Machine-learning estimates, not calculations

Compound & Functional & Remark & Work of separation [J/m²] \\
\hline
P4/nmm Bi2OS2(001) on P-3m1 MgBr2(0001) & ML-predicted r2SCAN+rVV10 & - & 0.23 \\
hexagonal WN(10-10)/cubic PbF$_{2}$(110) interface & ML-predicted r2SCAN+rVV10 & this method failed a lab check: work of separation & 0.48 \\
tetragonal HfSiS(001)/rhombohedral Ni$_{3}$S$_{2}$(10-11) interface & ML-predicted r2SCAN+rVV10 & - & 0.7 \\
tetragonal FeNi(100)/cubic GaN(110) interface & ML-predicted r2SCAN+rVV10 & this method failed a lab check: work of separation & 2.32 \\
trigonal GeO$_{2}$(10-11)/orthorhombic Sr$_{3}$GeO(010) interface & ML-predicted r2SCAN+rVV10 & - & 2.81 \\
cubic ZrW$_{2}$(110)/orthorhombic LaRhO$_{3}$(100) interface & ML-predicted r2SCAN+rVV10 & this method failed a lab check: work of separation & 4.94 \\